Output of a DFT surrogate (not first-principles results):

1. Ti4CoNiAs2(001) slab in Pm: ML-PBEsol γ_surf 1.88 J m⁻²
2. AlxGa1−xSb (x = 0.25)/InxAl1−xAs (x = 0.6875) heterojunction on a (001) GaSb substrate: ML-HSE06+SOC (remark: this method failed a lab check) valence band offset ΔE_v (positive if lower in In0.6875Al0.3125As) 0.54 eV
3. SrPdCuAl in R3m: ML-r2SCAN plasma energy ħω_p 5.90 eV
4. 4H-SiC/amorphous BaxMg1−xO (x = 0.8) interface: ML-r²SCAN with hybrid band edges (remark: a learned potential made the glass; this method failed a lab check) conduction-edge offset (barrier for electrons) -0.24 eV
5. La2AgSbS6 in P2_1/c: ML-r2SCAN ΔE_f -1.33 eV atom⁻¹
6. ZrCr4B2(010) slab in Pnnm: ML-r2SCAN vacuum work function 3.78 eV
7. amorphous Co44Si37Sc19 oxide: ML-r2SCAN (remark: a learned potential made the glass) formation energy per atom (ΔE_f) -2.73 eV atom⁻¹
8. MnCr2S4 in C2/m: ML-r2SCAN (remark: without LO-TO splitting) highest phonon wavenumber at q = 0 (without LO–TO splitting) 366 cm^-1
9. VN/AlSb(110) interface: ML-r2SCAN interfacial energy 0.59 J m⁻²
10. glassy (ZrO2)0.742(Bi2O3)0.258: ML-r2SCAN (remark: a learned potential made the glass) static dielectric constant 25.5
11. glassy Si46O22H32 (2.361 g/cc): ML-r2SCAN (remark: a learned potential made the glass) static dielectric constant 9.3
12. glassy (Li2O)0.432(Ta2O5)0.263(TiO2)0.305: ML-r²SCAN with HSE06's shift (remark: a learned potential made the glass; this method failed a lab check) predicted optical gap E_opt from Tauc extrapolation 4.45 eV